Estimated by a model fitted to DFT

Task: estimate the ML-HSE06 result for a F_i interstitial beside Pt substituting for Si in 4H-SiC (space group P63mc).
Answer: energy lowering upon pairing, Pt_Si(-2) + F_i(-1) → Pt_Si–F_i(-3) -0.27 eV

Task: estimate the surrogate HSE06 result for S on O's site next to interstitial Cr in polar orthorhombic HfO2.
Answer: binding energy for E_F pinned at mid-gap 0.6 eV